A fitted model's guesses for real and hypothetical materials (not simulated directly):

ML-r2SCAN meta-GGA predicts that La₂Rh₃Au₄ (Fmmm) has an estimated bandgap energy of 0.00 eV.
ML-r2SCAN+rVV10 gives Sr₂CoN (P4/mmm) an estimated bandgap energy of 0.00 eV.
ML-r2SCAN meta-GGA gives ClBr₂F (P2₁2₁2₁) an estimated bandgap energy of 1.95 eV.
ML-r2SCAN meta-GGA gives Pb3TiO5 (P21) an estimated bandgap energy of 2.93 eV.